# A fitted model's guesses for possibly hypothetical materials

Task: estimate the ML-r2SCAN and r2SCAN+rVV10 result for orthorhombic La2CuGaSe5 in Cmc2_1, No. 36.
Answer: clamped-ion dielectric permittivity ε(∞) 9.1

Q: What does ML-r2SCAN give for monoclinic ordered BaZr0.5Ti0.5S3 in Cm, No. 8?
A: The ε∞ (r2SCAN) is 9.3.

Q: What does ML-HSE06 give for monoclinic ErO(OH)?
A: The clamped-ion dielectric permittivity ε(∞) is 3.38.

Task: estimate the ML-HSE06 result for monoclinic ordered Ba0.5Sr0.5HfMg3N4 in Cm, No. 8.
Answer: clamped-ion dielectric permittivity ε(∞) 5.45

Q: What does ML-HSE06 give for TlEuMo2O8 in P4/nnc?
A: The clamped-ion dielectric permittivity ε(∞) is 3.92.

Task: estimate the ML-r2SCAN+U and HSE06 result for HfVCr2O7 in P-421m.
Answer: clamped-ion dielectric permittivity ε(∞) 5.12

Q: What does ML-r2SCAN give for monoclinic Ca2TiGe3Se5S2 in Cm, No. 8?
A: The ε∞ (r2SCAN) is 14.8.

Task: estimate the ML-r2SCAN+rVV10 and HSE06 result for orthorhombic ZnBeS2 in Pca2_1, No. 29.
Answer: clamped-ion dielectric permittivity ε(∞) 5.10

Task: estimate the ML-HSE06 result for Mg6TeO8 in Fm-3m.
Answer: clamped-ion dielectric permittivity ε(∞) 3.19

Task: estimate the ML-r2SCAN+U and HSE06 result for SmFeSeO6 in P-31c.
Answer: clamped-ion dielectric permittivity ε(∞) 4.06

Task: estimate the ML-HSE06 result for Ba2CrTaO6 in P21/c.
Answer: clamped-ion dielectric permittivity ε(∞) 4.63

Q: What does ML-r2SCAN+U and HSE06 give for orthorhombic NbMoO4 in Pbcn, No. 60?
A: The clamped-ion dielectric permittivity ε(∞) is 6.96.

Task: estimate the ML-HSE06 result for orthorhombic ordered Sc1.5Ga2.5SiN5 in Pmn2_1, No. 31.
Answer: clamped-ion dielectric permittivity ε(∞) 5.75

Task: estimate the ML-HSE06 result for thiospinel Co2ZnS4.
Answer: clamped-ion dielectric permittivity ε(∞) 9.8

Task: estimate the ML-r2SCAN result for hexagonal BaAl4O7 in P6_3/m, No. 176.
Answer: clamped-ion dielectric permittivity ε(∞) 3.07

Task: estimate the ML-r2SCAN+U and HSE06 result for monoclinic CaCo7F16 in C2/m, No. 12.
Answer: clamped-ion dielectric permittivity ε(∞) 2.32